Crystal & Theory & Remark & Work of separation [J/m²] \\
\hline
film of Mo(110) on ReB$_2$(11$\bar{2}$0) & ML-r2SCAN+rVV10 & this method failed a lab check & 5.7 \\
film of Re(0001) on Al-terminated Ti$_2$AlC(0001) & ML-r2SCAN+rVV10 & this method failed a lab check & 4.2 \\
film of K(110) on MgF$_2$(100) & ML-r2SCAN+rVV10 & this method failed a lab check & 0.2 \\
film of CuAu(101) on diamond-structured C(110) & ML-r2SCAN+rVV10 & this method failed a lab check & 2.6 \\
film of Au(001) on LaScO$_3$(100) & ML-r2SCAN+rVV10 & this method failed a lab check & 1.0 \\
film of AgMg(110) on CaO(001) & ML-r2SCAN+rVV10 & this method failed a lab check & 0.7 \\
Pt(001) on TaN-ended Ta2N(10−11) (ε-Fe2N structure) & ML-r2SCAN+rVV10 & this method failed a lab check & 4.1 \\
Cu3Au(111) on BeO(11−20) (wurtzite structure) & ML-r2SCAN+rVV10 & this method failed a lab check & 0.6 \\
Sc(0001) on LaInO3(100) (orthorhombic perovskite structure) & ML-r2SCAN+rVV10 & this method failed a lab check & 4.0 \\
Hf(0001) on BaWO4(001) (scheelite structure) & ML-r2SCAN+rVV10 & this method failed a lab check & 1.8 \\
film of Au(001) on V-terminated V$_2$AlC(0001) & ML-r2SCAN+rVV10 & this method failed a lab check & 4.3 \\
Hf(0001) on TiO2-ended BaTiO3(001) (cubic perovskite structure) & ML-r2SCAN+rVV10 & this method failed a lab check & 3.3 \\
film of Pt$_3$Sn(111) on Ta$_2$C(01$\bar{1}$2) & ML-r2SCAN+rVV10 & this method failed a lab check & 4.1 \\
Nb(110) on Li2SiO3(100) (lithium metasilicate structure) & ML-r2SCAN+rVV10 & this method failed a lab check & 0.7 \\
film of Al$_3$Sc(111) on La-terminated La$_2$SiO$_5$(010) & ML-r2SCAN+rVV10 & this method failed a lab check & 1.0 \\
Au(001) on TaC(110) (rock salt structure) & ML-r2SCAN+rVV10 & this method failed a lab check & 3.0 \\
film of RuAl(110) on β-gallia-structured Ga$_2$O$_3$(010) & ML-r2SCAN+rVV10 & this method failed a lab check & 2.4 \\
film of CuZn(110) on PbWO$_4$(101) & ML-r2SCAN+rVV10 & this method failed a lab check & 0.5 \\
film of Pd(001) on MoO$_3$(100) & ML-r2SCAN+rVV10 & this method failed a lab check & 0.8 \\
film of Mo(110) on baddeleyite-structured ZrO$_2$(111) & ML-r2SCAN+rVV10 & this method failed a lab check & 1.9 \\
film of CuAu(101) on C54-structured TiSi$_2$(111) & ML-r2SCAN+rVV10 & this method failed a lab check & 2.3 \\
Al3Sc(111) on NaF(001) (rock salt structure) & ML-r2SCAN+rVV10 & this method failed a lab check & 0.4 \\
film of Cr(110) on MoN(10$\bar{1}$1) & ML-r2SCAN+rVV10 & this method failed a lab check & 4.1 \\
Mg(0001) on Li2SiO3(100) (lithium metasilicate structure) & ML-r2SCAN+rVV10 & this method failed a lab check & 0.3 \\
film of Na(110) on quartz-structured GeO$_2$(0001) & ML-r2SCAN+rVV10 & this method failed a lab check & 0.9 \\
film of Sb(0001) on BaWO$_4$(001) & ML-r2SCAN+rVV10 & this method failed a lab check & 0.3 \\
film of Cu$_3$Au(111) on anatase-structured TiO$_2$(001) & ML-r2SCAN+rVV10 & this method failed a lab check & 0.9 \\
film of Y(0001) on HfC(001) & ML-r2SCAN+rVV10 & this method failed a lab check & 2.6 \\
film of V(110) on Sc-terminated ScB$_2$(11$\bar{2}$1) & ML-r2SCAN+rVV10 & this method failed a lab check & 3.3 \\
film of Sc(0001) on baddeleyite-structured ZrO$_2$($\bar{1}$11) & ML-r2SCAN+rVV10 & this method failed a lab check & 2.4 \\
film of Ba(110) on NaCl(110) & ML-r2SCAN+rVV10 & this method failed a lab check & 0.4 \\
Al(111) on Sr-ended SrZrO3(101) (orthorhombic perovskite structure) & ML-r2SCAN+rVV10 & this method failed a lab check & 1.1 \\